Values estimated by a neural network for possibly hypothetical materials.

1. NaSr3BiO6 (P-3): ML-r2SCAN mean phonon frequency 265 cm-1
2. ZrF4FeBr3 (P-1): ML-r2SCAN+U+rVV10 mean phonon frequency 211 cm-1